Estimated by a model fitted to DFT

- alpha-Al₂O₃ (R3̄c, No. 167), Se_O-C_O pair: ML-predicted hybrid DFT (HSE06) pairing energy (energy cost of separating the pair) for C_O′ + Se_O× → (C_O–Se_O)′ 0.55 eV
- monoclinic HfO₂, Y_Hf-In_Hf pair: ML-estimated hybrid DFT (HSE06) pairing energy (energy cost of separating the pair) for In_Hf• + Y_Hf× → (In_Hf–Y_Hf)• 0.99 eV